Rough figures, taken from calculations and perturbed at random

[approximate HSE06] monoclinic HfO2 (space group P21/c), nearest-neighbour pair of substitutional N on the O site and the Sr-on-Hf substitution (remark: N_O–Sr_Hf(0) has rearranged away from the named sites; the host may rearrange around N_O–Sr_Hf(0)): ε(0/-1) above the valence band maximum = 2.39 eV
[approximate HSE06] wurtzite AlN (space group P63mc), complex of the S-on-N substitution and substitutional S on the N site at nearest-neighbour separation: stabilization energy of the pair in S_N(0) + S_N(0) → S_N–S_N(0) = 0.31 eV
[approximate HSE06 hybrid DFT] 4H-CSi, fluorine substitutional on carbon complexed with a vanadium substitutional on silicon: Eb (neutral pair from neutral constituents, energy released on pairing) = 2.36 eV
[approximate HSE06] wurtzite GaN (space group P63mc), As_N-V_N complex: binding energy (positive if they attract) (Fermi level at mid-gap) = 0.36 eV
[approximate HSE06] alpha-Al2O3 (space group R-3c), substitutional Ge on the Al sublattice next to N substituting for O (remark: Ge_Al–N_O(+4) may not be converged): binding energy (positive if they attract) (Ge_Al(+1) + N_O(+3) → Ge_Al–N_O(+4)) = -1.09 eV